Surrogate-model predictions for materials that may not exist:

At the ML-HSE06 level, NaO$_{4}$Rb$_{2}$Ta (No. 13) shows a predicted energy gap of 5.6 eV. At the ML-r²SCAN+rVV10 level, a dilute Ta solute in Bi (R-3m) shows a solution energy E$_{sol}$ (elemental solute reference) of 3.2 eV. According to ML-r²SCAN+rVV10 with HSE06 band edges, Dy on Zn's site in CdZn4Te4S (Imm2) (remark: further charges may be stable; 4f levels left out) has a (1+/0) level relative to the valence band maximum of 1.9 eV. According to ML-r²SCAN+rVV10, amorphous Ta35Ti35In30 oxide (remark: a learned potential made the glass) has a density ρ of 6.4 g/cm³. According to ML-r²SCAN with HSE06 band edges, the Fe$_{\mathrm{Zn}}$ defect in S$_{4}$SeZn$_{5}$ (No. 119) (optimal growth conditions for forming the defect) (remark: further charges may be stable) has a formation energy (E$_{F}$ = E$_{g}$/2) of 0.3 eV. According to ML-HSE06, SrAg2SnS4 (I222) has a ΔE$_{f}$ of -0.9 eV atom⁻¹. At the ML-r2SCAN level, Cu$_{2}$HgK$_{2}$S$_{5}$ (No. 8) (calculated at 300 K) shows a κ$_{L}$ (isotopically pure) of 0.7 W/m·K. According to ML-r2SCAN, NaInGe2S6 (P21/c) has a modulus of rigidity (G) of 15 GPa. At the ML-r2SCAN level, a-AlSiLaO$_{x}$N$_{y}$ (Al:Si:La = 58:29:13, O:N = 78:22) (remark: a learned potential made the glass) shows a total dielectric constant (electronic + ionic) of 10. At the ML-r²SCAN+rVV10 level, an AuBaTe$_{3}$Y(210) slab (No. 11) shows a specific surface energy of 0.5 J/m^2. At the ML-HSE06 level, As$_{16}$Be$_{8}$Sn$_{7}$Zr (No. 82) shows a predicted energy gap of 1.3 eV. At the ML-r2SCAN level, a ScSeSi(201) slab (No. 198) shows a work function φ of 4.3 eV. At the ML-r²SCAN+rVV10 level, a-Si$_{0.52}$O$_{0.13}$H$_{0.35}$ (ρ = 2.123 g/cm³) (remark: a learned potential made the glass) shows a modulus of elasticity in tension of 71 GPa. According to an ML model of a dielectric-dependent hybrid + SOC, the BaTi$_{0.75}$Ge$_{0.25}$O$_{3}$/YIn$_{0.75}$Lu$_{0.25}$O$_{3}$ heterojunction, (001) orientation, at the in-plane lattice constant of SrTiO$_{3}$ (remark: this method failed a lab check) has a valence-band offset (BaTi$_{0.75}$Ge$_{0.25}$O$_{3}$ minus YIn$_{0.75}$Lu$_{0.25}$O$_{3}$) of -0.1 eV. At the ML-r²SCAN+rVV10 level, a-Fe$_{0.89}$H$_{0.11}$ (ρ = 2.277 g/cm³) (remark: a learned potential made the glass) shows a per-atom formation energy of 0.2 eV atom⁻¹. According to ML-r²SCAN+rVV10 with HSE06 band edges, the LaSn$_{3}$ (100)/FeSi$_{2}$ (201) contact (remark: this method failed a lab check) has an electron barrier height of 1.1 eV. At the ML-RPBE level, a Pd$_{3}$S$_{2}$(0001) slab (No. 155) shows a *OH adsorption energy ΔE from RPBE of 0.9 eV. At the ML-r²SCAN+rVV10 level, amorphous Mg75Ta17Se8 oxide (remark: a learned potential made the glass) shows a per-atom formation energy of -2.9 eV atom⁻¹. At the ML-r2SCAN level, a CSe$_{5}$V$_{4}$(31-1) slab (No. 12) shows a work function φ of 5.2 eV. According to ML-r²SCAN+rVV10, Pb2SeS (P-1) has an isotropic average of the lattice thermal conductivity tensor at 300 K without isotopic disorder (phonon Boltzmann equation, r2SCAN meta-GGA) of 0.9 W/m·K. At the ML model of a learned potential level, amorphous Sb19Ge10Se71 shows a density ρ of 4.7 g/cm³. According to ML-r²SCAN+rVV10 with HSE06 band edges, the Hf$_{5}$Ge$_{3}$ (10-10)/As$_{2}$Te$_{3}$ (001) contact (remark: this method failed a lab check) has an electron barrier height of 0.2 eV. According to an ML model of the study of adsorption in HSE06+D4 (starting from r²SCAN+rVV10's structures), the (20-1) surface of Li2NiBr4 (C2/m) has an energy of adsorption of CO from the D4-corrected HSE06 hybrid functional of -0.3 eV. At the ML-r2SCAN level, F$_{10}$Ga$_{2}$MgNa$_{2}$ (No. 113) shows an ε(0) of 6.3.